At the ML model of a dielectric-dependent hybrid + SOC level, the junction between β-Al1.5In0.25Ga0.25O3 and β-AlIn0.25Ga0.75O3, strained to β-Al1.25Ga0.75O3 (−201) (remark: this method failed a lab check) shows a valence-band edge of β-Al1.5In0.25Ga0.25O3 above that of β-AlIn0.25Ga0.75O3 of -0.1 eV.
According to an ML model of a dielectric-dependent hybrid + SOC, the junction between NaTa0.25Sb0.75O3 and NaTa0.5Nb0.5O3, strained to SrTiO3 (001) (remark: this method failed a lab check) has a valence-band edge of NaTa0.25Sb0.75O3 above that of NaTa0.5Nb0.5O3 of -0.5 eV.